amorphous Hf33Te50Se17 was studied in ML-DFT (r2SCAN) (remark: a learned potential made the glass), where its ε(0) equals 19.7.
Within ML-DFT (r2SCAN), non-crystalline Al20.6Si14Y4.3O53.2N8 (remark: a learned potential made the glass) is found to have an ε(0) of 8.3.
non-crystalline Si-Sr-W-O (cation ratio Si:Sr:W = 63:23:14) was studied in ML-DFT (r2SCAN) (remark: a learned potential made the glass), where its ε(0) equals 6.82.
amorphous Ge24Se50S26 was studied in ML-DFT (r2SCAN) (remark: a learned potential made the glass), where its ε(0) equals 6.72.
amorphous indium-germanium-arsenic-phosphorus (70 at.% In, 12 at.% Ge, 11 at.% As and 7 at.% P) was studied in ML-DFT (r2SCAN) (remark: a learned potential made the glass), where its ε(0) equals 26.6.
Within ML-DFT (r2SCAN), non-crystalline germanium-silicon-sulfur (14 at.% Ge, 27 at.% Si and 59 at.% S) (remark: a learned potential made the glass) is found to have an ε(0) of 6.93.
non-crystalline gallium-cerium-tellurium-selenium (28 at.% Ga, 20 at.% Ce, 7 at.% Te and 45 at.% Se) was studied in ML-DFT (r2SCAN) (remark: a learned potential made the glass), where its ε(0) equals 17.0.
amorphous Hf71Nb17Al12 oxide was studied in ML-DFT (r2SCAN) (remark: a learned potential made the glass), where its ε(0) equals 18.8.